Values estimated by a neural network for materials that may not exist (not calculations)

We ran ML-DFT (r2SCAN) on Mg2Cu3B4Rh3 (space group P-6m2, #187) and found that its real part of the dielectric function at 633 nm is -0.4.
We ran ML-DFT (r2SCAN) on Sc8Ti7N14 (scandium titanium nitride) (space group P-1, #2) and found that its real part of the dielectric function at 633 nm is -3.8.
We ran ML-DFT (r2SCAN) on Y5Hf7ZnMo14Au7 (space group Pm) and found that its real part of the dielectric function at 633 nm is 2.2.
When Ir2NbGe (space group Fm-3m) is calculated with ML-DFT (r2SCAN), the real part of the dielectric function at 633 nm is 16.2.